According to ML-r2SCAN+rVV10, hexagonal Hf2PuO (P6_3/mmc) has an atomization energy per atom of 6.4 eV atom⁻¹.